Surrogate-model predictions for possibly hypothetical materials (not calculations).

[ML-r2SCAN] amorphous Co68Fe18Zr9B5 (remark: a learned potential made the glass): formation energy per atom (E_form) = 0.02 eV per atom
[ML-r²SCAN+rVV10 with HSE06 band edges] trigonal platinum diselenide (0001)/tetragonal copper aluminum ditelluride (001) (remark: this method failed a lab check): Schottky barrier height for electrons = 1.09 eV
[ML-r2SCAN] Ca6 N1 Pd2 (space group #14), neutral vacant N site (VN), N-rich limit: E_f = 2.52 eV
[ML-r2SCAN] amorphous Ti54Si29Ge17 oxide (remark: a learned potential made the glass): static dielectric constant ε_0 = 11.4
[ML-r²SCAN+rVV10 with HSE06 band edges] orthorhombic Sr3Sn2O7(100) with a tetragonal lutetium orthovanadate (100) overlayer: valence band lineup (film measured from the substrate) = -1.10 eV
[ML-HSE06] sulvanite-type Cu3TaTe4, Mg-for-Cu substitution (MgCu) (remark: further charges may be stable): ε(1+/0) − E_v = 1.23 eV
[ML-r²SCAN+rVV10] Bi3 Sb3 Y8 (space group #5): unscreened plasma frequency = 1.67 eV
[ML-r2SCAN] TmMgScCS2 (space group P3m1): heat of formation = -1.59 eV per atom
[ML-HSE06+SOC] In0.9375Ga0.0625As/In0.5625Al0.4375P on GaP(110) (remark: this method failed a lab check): conduction band lineup (second layer measured from the first layer) = 0.60 eV
[ML-r2SCAN] B5 Cu1 O10 Tb1 (space group #72): effective mass of electrons = 32 m_0
[ML-r²SCAN with HSE06 band edges] O6 Se2 Ti1 (space group #14), Nb-for-Ti substitution (NbTi) (remark: further charges may be stable): ε(1+/0) − E_v = 3.38 eV
[ML-r2SCAN] interface between PtTl and a-ZrO2 (remark: a learned potential made the glass; this method failed a lab check): metal gate effective work function = 4.20 eV